According to ML-DFT (r2SCAN), the (111) Pd14AgSb surface in P4/mmm has a work function of 4.90 eV.
According to ML-DFT (r2SCAN), the (111) surface of Y2InGe2 in P4/mbm has a work function of 3.89 eV.
According to ML-DFT (r2SCAN), the (0001) NbAs surface in P6_3/mmc has a work function of 5.16 eV.
At the ML-r2SCAN+rVV10 level, the (103) Mg3Zr42Co8Rh7 surface in I4/mmm shows a work function of 3.65 eV.
According to ML-DFT (r2SCAN), the (01-12) ThSc2Rh9 surface in R-3m has a work function of 4.19 eV.
At the ML-DFT (r2SCAN) level, the (2-1-11) V6O2N surface in P-31m shows a work function of 4.11 eV.
According to ML-r2SCAN+rVV10, the (112) CdSn2P2 surface in I4_1/amd has a work function of 4.68 eV.
At the ML-DFT (PBEsol) level, the (211) GaZr31N32 surface in Pm-3m shows a work function of 3.08 eV.
According to ML-DFT (r2SCAN), the (11-26) surface of Zn16AgB3Au6 in R3c has a work function of 4.44 eV.
According to ML-DFT (r2SCAN), the (112) CaW2In4 surface in I4/mmm has a work function of 3.95 eV.
According to ML-DFT (r2SCAN), the (010) ordered Ba4TiZnIn0.5Ga0.5 surface in Pm has a work function of 2.31 eV.
At the ML-DFT (r2SCAN) level, the (11-21) Ta6MoN7 surface in P-6 shows a work function of 4.12 eV.